# Output of a DFT surrogate for possibly hypothetical materials (not calculations)

Calculations on crystalline Zr3AlN4 on amorphous Al2O3 with ML-DFT (r2SCAN) (remark: a learned potential made the glass) yield a W_sep (unrelaxed) of 1.90 J/m².
With ML-DFT (r2SCAN), we obtain for crystalline Nb3Ru on an a-SiO2 substrate (remark: a learned potential made the glass) a W_sep (unrelaxed) of 2.17 J/m².
With ML-DFT (r2SCAN), we obtain for CrTa on an a-ZrO2 substrate, with 4.5 interfacial O atoms per nm² (remark: a learned potential made the glass) a W_sep (unrelaxed) of 3.38 J/m².
Calculations on largely disordered Ca3Ru on an a-ZrO2 substrate with ML-DFT (r2SCAN) (remark: a learned potential made the glass) yield a W_sep (unrelaxed) of 3.81 J/m².
Calculations on crystalline MoVN2 on an a-HfO2 substrate, with 7 interfacial O atoms per nm² with ML-DFT (r2SCAN) (remark: a learned potential made the glass) yield a W_sep (unrelaxed) of 3.58 J/m².
With ML-DFT (r2SCAN), we obtain for Mo3Ir on an a-HfO2 substrate, with 7 interfacial O atoms per nm² (remark: a learned potential made the glass) a W_sep (unrelaxed) of 2.86 J/m².
Calculations on crystalline Ni3W on an a-HfO2 substrate, with 2 interfacial O atoms per nm² with ML-DFT (r2SCAN) (remark: a learned potential made the glass) yield a W_sep (unrelaxed) of 2.79 J/m².
With ML-DFT (r2SCAN), we obtain for crystalline NbTaN2 on an a-HfO2 substrate (remark: a learned potential made the glass) a W_sep (unrelaxed) of 1.46 J/m².
Calculations on Ir3Pb on amorphous Al2O3 with 7 O/nm² between them with ML-DFT (r2SCAN) (remark: a learned potential made the glass) yield a W_sep (unrelaxed) of 1.60 J/m².
With ML-DFT (r2SCAN), we obtain for crystalline Hf3MoC4 on an a-HfO2 substrate, with 2 interfacial O atoms per nm² (remark: a learned potential made the glass) a W_sep (unrelaxed) of 3.73 J/m².
With ML-DFT (r2SCAN), we obtain for Sr3Nb on an a-Al2O3 substrate (remark: a learned potential made the glass) a W_sep (unrelaxed) of 2.60 J/m².
Calculations on largely disordered AlMg on an a-Al2O3 substrate with ML-DFT (r2SCAN) (remark: a learned potential made the glass) yield a W_sep (unrelaxed) of 1.97 J/m².